Machine-learning estimates for known or invented materials (not first-principles results)

crystal	symmetry	case	functional	result
Pd3PtZn4	Pmmm	-	ML-r2SCAN	least unscreened plasma energy over polarisations 6.07 eV
CaSi2O5	C2/c	(110) surface, from the bulk band edges	ML-HSE06	electron affinity 1.57 eV